Estimates from a network trained on simulations for materials that may not exist:

[ML-r2SCAN+rVV10] I4/mmm B(001) on Pm-3m Ti3InN(100) (remark: this method failed a lab check): interfacial work of separation = 4.51 J m-2
[ML-r2SCAN+rVV10] SrF2(110)/rhombohedral LaAlO3(10-14) junction (remark: this method failed a lab check): interfacial work of separation = 0.97 J m-2
[ML-r2SCAN+rVV10] LiCl(100)/Te(10-10) junction, lattice match 2 (remark: this method failed a lab check): interfacial work of separation = 0.21 J m-2
[ML-r2SCAN+rVV10] CaCrO4(100)/SrF2(111) junction (remark: this method failed a lab check): interfacial work of separation = 0.64 J m-2
[ML-r2SCAN+rVV10] Pt(111)/Ca4P2O(110) junction (remark: this method failed a lab check): interfacial work of separation = 1.94 J m-2
[ML-r2SCAN+rVV10] P3121 Te(10-10) on Fd-3m ScNi2(111) (remark: this method failed a lab check): interfacial work of separation = 2.91 J m-2
[ML-r2SCAN+rVV10] Nb2C(011)/SnO2(100) junction (remark: this method failed a lab check): interfacial work of separation = 3.68 J m-2
[ML-r2SCAN+rVV10] Pm-3m LaMg(110) on I4mm Pb2ZrTiO6(110) [perovskite (100)] (remark: this method failed a lab check): interfacial work of separation = 2.29 J m-2
[ML-r2SCAN+rVV10] PaAs2(001)/Sn(110) junction (remark: this method failed a lab check): interfacial work of separation = 1.07 J m-2
[ML-r2SCAN+rVV10] SrMg2Bi2(0001)/ZnO(11-20) junction (remark: this method failed a lab check): interfacial work of separation = 1.42 J m-2
[ML-r2SCAN+rVV10] Fm-3m Ir2P(111) on Imma MgB7(001) (remark: this method failed a lab check): interfacial work of separation = 3.29 J m-2
[ML-r2SCAN+rVV10] MgCu2(111)/Al4CO4(110) junction (remark: this method failed a lab check): interfacial work of separation = 1.41 J m-2